{"compound": "Tc3Ta on amorphous HfSiO4 with 7 O/nm² between them", "method": "ML-r²SCAN", "remark": "a learned potential made the glass", "rigid work of separation [J m⁻²]": 1.60}